A fitted model's guesses for real and hypothetical materials (not calculations).

At the ML-r2SCAN with hybrid band edges level, a-SrO0.86N0.1 on top of GaN (remark: a learned potential made the glass; this method failed a lab check) shows an electron barrier of 0.4 eV.
According to ML-DFT-r2SCAN, Cu and Cr on each other's sites in Cr3CuC4 (space group Pm-3m) (charge: 0) has an energy to exchange two nearby atoms of 1.2 eV.
At the ML-DFT-r2SCAN level, a-Hf–Lu–Zr–O (16.5 at.% Hf, 14.7 at.% Lu, 4.7 at.% Zr and 64.2 at.% O) (remark: a learned potential made the glass) shows a static dielectric constant of 18.
According to ML-DFT-r2SCAN, the (211) surface of La6Al2O (space group Fm-3m) has a work function of 2.8 eV.
According to ML-DFT-r2SCAN, a-Hf–Sc–Ta–O (25.6 at.% Hf, 5.1 at.% Sc, 3 at.% Ta and 66.3 at.% O) (remark: a learned potential made the glass) has a static dielectric constant of 20.
At the ML-r2SCAN+U level, ordered K0.5Na0.5NiO2 (space group P1) shows a hole mass of 6 m_e.
At the ML-r2SCAN+rVV10 level, Ba2SnTeS3 (space group Cc) shows a formation energy of -1.6 eV per atom.
According to ML-r2SCAN+rVV10, F-43m BP(110) on P42/mnm SnO2(100) (remark: this method failed a lab check) has a work of separation of 2.6 J/m².
According to ML-r2SCAN with HSE06 band edges, interstitial B in InBP2 (space group I-42d) (remark: further charges may be stable) has a transition level above valence band (+1/0) of 1.0 eV.
According to ML-DFT-r2SCAN, the (0001) surface of Ba5(PaO4)3F (space group P63/m) (from the bulk band edges) has an ionization potential of 4.6 eV.
At the ML-DFT-r2SCAN level, the (10-11) Cu3Mg2SbO6 surface (space group R-3c) (from the bulk band edges) shows an ionization potential of 4.2 eV.
At the ML-r2SCAN with HSE06 band edges level, a Nb-for-Si substitution in ordered Si0.5Sn1.5BO4 (space group P-4m2) (remark: further charges may be stable) shows a transition level above valence band (+1/0) of 1.8 eV.
According to an ML model of a dielectric-dependent hybrid + spin-orbit coupling, the interface of PbTiO3 with AgNbO3 grown on Ba0.5Ca0.5Sn0.75Ti0.25O3(001) (remark: this method failed a lab check) has a hole barrier from the first layer into the second of 0.3 eV.
According to ML-DFT-r2SCAN, a-Si–Sr–O (24 at.% Si, 14.1 at.% Sr and 62 at.% O) (remark: a learned potential made the glass) has a formation energy of -3.1 eV/atom.
At the ML-DFT-r2SCAN level, the (110) Zr8B3N2 surface (space group C2/m) shows a work function of 3.3 eV.
According to ML-r2SCAN+rVV10, KTlO (space group C2/m) (remark: without LO-TO splitting) has a highest zone-center phonon frequency of 371 cm⁻¹.